Estimates for ideal, clean interfaces

Compound & Theory & Interface separation energy [J m-2] \\
\hline
F-43m GaAs(110) on P213 ZrOS(100) & surrogate r2SCAN+rVV10 & 1 \\